Estimates for ideal, clean interfaces

Task: estimate the surrogate r²SCAN+rVV10 result for MgPd(110) (Pm-3m)/LaPt2(110) (Fd-3m).
Answer: separation work 2.37 J/m²

Q: What does surrogate r²SCAN+rVV10 give for a Pt3Sn(111)/Ta3N5(110) stack (remark: this method failed its lab check)?
A: The ideal work of separation (W_sep) is 1.57 J/m².

Task: estimate the surrogate r²SCAN+rVV10 result for Be(0001) (P63/mmc)/Mo3B2(100) (P4/mbm).
Answer: separation work 4.04 J/m²

Task: estimate the surrogate r²SCAN+rVV10 result for CaI2(0001) (P-3m1)/Te2O5(100) (P21).
Answer: separation work 0.27 J/m²

Task: estimate the surrogate r²SCAN+rVV10 result for Cmcm ScGe2(010) on P21/c Pd7Se2(001).
Answer: separation work 3.28 J/m²

Task: estimate the surrogate r²SCAN+rVV10 result for P21/c Pt5Se4(001) on I-42d CdSiAs2(110) (remark: this method failed a lab check: work of separation).
Answer: separation work 0.87 J/m²

Q: What does surrogate r²SCAN+rVV10 give for CsPbBr3(010) (Pnma)/In4Se3(100) (Pnnm)?
A: The separation work is 0.49 J/m².

Task: estimate the surrogate r²SCAN+rVV10 result for InBi(001) (P4/nmm)/Nb21S8(100) (I4/m).
Answer: separation work 1.68 J/m²

Task: estimate the surrogate r²SCAN+rVV10 result for Pm-3m ScPt3(100) on Fm-3m NiSi2(110).
Answer: separation work 3.83 J/m²

Task: estimate the surrogate r²SCAN+rVV10 result for IrO2(100) (P42/mnm)/Cu3NbS4(110) (P-43m) (remark: this method failed a lab check: work of separation).
Answer: separation work 1.66 J/m²

Task: estimate the surrogate r²SCAN+rVV10 result for Im-3m Mo(111) on Pnma Ir2Si(100).
Answer: separation work 5.76 J/m²

Q: What does surrogate r²SCAN+rVV10 give for R-3m PdCoO2(01-12) on P-3m1 SrMg2As2(10-11) (remark: this method failed a lab check: work of separation)?
A: The separation work is 1.08 J/m².